{"compound": "Ba₂TiS₄", "space_group": "#14", "method": "ML-r2SCAN+rVV10 shifted to the HSE06 gap", "maximum theoretical PV efficiency for a 0.5-micrometer-thick absorber (direct absorption only) [%]": 2.3}
{"compound": "Sb₅Ga₃I₁₂", "space_group": "#31", "method": "ML-r2SCAN shifted to the HSE06 gap + SOC", "maximum theoretical PV efficiency for a 0.5-micrometer-thick absorber (direct absorption only) [%]": 26.7}
{"compound": "PbGd₂I₂", "space_group": "#164", "method": "ML-r2SCAN+rVV10 shifted to the HSE06 gap", "maximum theoretical PV efficiency for a 0.5-micrometer-thick absorber (direct absorption only) [%]": 5.6}
{"compound": "KRb₃Na₄Ce₄Cl₂₄", "space_group": "#31", "method": "ML-r2SCAN+rVV10 shifted to the HSE06 gap", "maximum theoretical PV efficiency for a 0.5-micrometer-thick absorber (direct absorption only) [%]": 4.6}
{"compound": "NaCdCoF₆", "space_group": "#15", "method": "ML-r2SCAN+U shifted to the HSE06 gap", "maximum theoretical PV efficiency for a 0.5-micrometer-thick absorber (direct absorption only) [%]": 0.2}
{"compound": "Ga₇S₁₀", "space_group": "#155", "method": "ML-r2SCAN+rVV10 shifted to the HSE06 gap", "maximum theoretical PV efficiency for a 0.5-micrometer-thick absorber (direct absorption only) [%]": 1.2}
{"compound": "Ag₂Al₂Te₃Se", "space_group": "#5", "method": "ML-r2SCAN+rVV10 shifted to the HSE06 gap", "maximum theoretical PV efficiency for a 0.5-micrometer-thick absorber (direct absorption only) [%]": 16.5}
{"compound": "K₃TeSe₃Br", "space_group": "#160", "method": "ML-r2SCAN shifted to the HSE06 gap", "maximum theoretical PV efficiency for a 0.5-micrometer-thick absorber (direct absorption only) [%]": 6.8}
{"compound": "C₃₄H₃₀O₈", "space_group": "#2", "method": "ML-r2SCAN+rVV10 shifted to the HSE06 gap", "maximum theoretical PV efficiency for a 0.5-micrometer-thick absorber (direct absorption only) [%]": 2.7}
{"compound": "Ca2TiO3(TeO3)", "space_group": "R3", "method": "ML-r2SCAN shifted to the HSE06 gap", "maximum theoretical PV efficiency for a 0.5-micrometer-thick absorber (direct absorption only) [%]": 0.2}
{"compound": "In₂SbO₅F", "space_group": "#14", "method": "ML-r2SCAN shifted to the HSE06 gap", "maximum theoretical PV efficiency for a 0.5-micrometer-thick absorber (direct absorption only) [%]": 1.3}
{"compound": "SrAl₅Cu₂NiS₁₀", "space_group": "#15", "method": "ML-r2SCAN shifted to the HSE06 gap", "maximum theoretical PV efficiency for a 0.5-micrometer-thick absorber (direct absorption only) [%]": 19.4}
{"compound": "PdCl₃ (palladium trichloride)", "space_group": "#15", "method": "ML-r2SCAN shifted to the HSE06 gap", "maximum theoretical PV efficiency for a 0.5-micrometer-thick absorber (direct absorption only) [%]": 29.2}
{"compound": "Mg₂I₃Br", "space_group": "#12", "method": "ML-r2SCAN+rVV10 shifted to the HSE06 gap", "maximum theoretical PV efficiency for a 0.5-micrometer-thick absorber (direct absorption only) [%]": 0.0}
{"compound": "Cs3Nb2Br9", "space_group": "P63/mmc", "method": "ML-r2SCAN+rVV10 shifted to the HSE06 gap", "maximum theoretical PV efficiency for a 0.5-micrometer-thick absorber (direct absorption only) [%]": 22.4}
{"compound": "Ba₃Si₂Se₂", "space_group": "#11", "method": "ML-r2SCAN shifted to the HSE06 gap", "maximum theoretical PV efficiency for a 0.5-micrometer-thick absorber (direct absorption only) [%]": 25.1}
{"compound": "Bi6PuO12", "space_group": "R-3", "method": "ML-r2SCAN shifted to the HSE06 gap + SOC", "maximum theoretical PV efficiency for a 0.5-micrometer-thick absorber (direct absorption only) [%]": 3.8}
{"compound": "K₂CdSnF₆", "space_group": "#225", "method": "ML-r2SCAN+rVV10 shifted to the HSE06 gap", "maximum theoretical PV efficiency for a 0.5-micrometer-thick absorber (direct absorption only) [%]": 0.0}
{"compound": "Tl₄CrAg₃C₄O₁₂", "space_group": "#15", "method": "ML-r2SCAN shifted to the HSE06 gap", "maximum theoretical PV efficiency for a 0.5-micrometer-thick absorber (direct absorption only) [%]": 1.0}
{"compound": "Sr₂Bi₂O₂Se₃", "space_group": "#12", "method": "ML-r2SCAN shifted to the HSE06 gap + SOC", "maximum theoretical PV efficiency for a 0.5-micrometer-thick absorber (direct absorption only) [%]": 28.7}
{"compound": "V₇Rh₃F₂₅", "space_group": "#15", "method": "ML-r2SCAN+U shifted to the HSE06 gap", "maximum theoretical PV efficiency for a 0.5-micrometer-thick absorber (direct absorption only) [%]": 25.4}
{"compound": "MgAl₂GeO₆", "space_group": "#148", "method": "ML-r2SCAN shifted to the HSE06 gap", "maximum theoretical PV efficiency for a 0.5-micrometer-thick absorber (direct absorption only) [%]": 0.0}
{"compound": "C₁₀H₂₀MnO₁₂", "space_group": "#121", "method": "ML-r2SCAN+U shifted to the HSE06 gap", "maximum theoretical PV efficiency for a 0.5-micrometer-thick absorber (direct absorption only) [%]": 0.0}
{"compound": "Ti₆Sn₇O₂₆", "space_group": "#15", "method": "ML-r2SCAN shifted to the HSE06 gap", "maximum theoretical PV efficiency for a 0.5-micrometer-thick absorber (direct absorption only) [%]": 0.1}